Surrogate-model predictions

Compound & Space group & Case & Method & Remark & Result \\
\hline
ZrHfO$_4$ & Pc & nearest-neighbor $\mathrm{P_{O}}$–$\mathrm{V_{Zr}}$ pair, alloy in an ordered configuration & estimated HSE06 & shallow levels aren't counted & transition level ε(+/−) measured from the VBM 2.68 eV \\
monoclinic HfO$_2$ & - & nearest-neighbor $\mathrm{C_{Hf}}$–$\mathrm{Li_{i}}$ pair & estimated HSE06 & shallow levels aren't counted & transition level ε(2+/+) measured from the VBM 0.55 eV \\
4H-SiC & P6$_3$mc & nearest-neighbor $\mathrm{B_{Si}}$–$\mathrm{Sc_{C}}$ pair & estimated HSE06 & shallow levels aren't counted & transition level ε(−/2−) measured from the VBM 2.73 eV \\
α-Al$_2$O$_3$ & R$\bar{3}$c & nearest-neighbor $\mathrm{Be_{Al}}$–$\mathrm{Mn_{Al}}$ pair & ML-predicted HSE06 & shallow levels aren't counted & transition level ε(2−/3−) measured from the VBM 8.01 eV \\